| formula | theory | remark | predicted Tauc gap [eV] |
|---|---|---|---|
| a-Ge11La31Sb31Te27 | ML-r2SCAN with HSE06's shift | a learned potential made the glass; this method failed a lab check | 1.2 |
| a-Ge14S20Si66 | ML-r2SCAN with HSE06's shift | a learned potential made the glass; this method failed a lab check | 1.3 |
| a-Ta0.75Si0.25O2.375 | ML-r2SCAN with HSE06's shift | a learned potential made the glass; this method failed a lab check | 4.8 |
| a-Zr0.66Si0.29Hf0.05O2 | ML-r2SCAN with HSE06's shift | a learned potential made the glass; this method failed a lab check | 5.3 |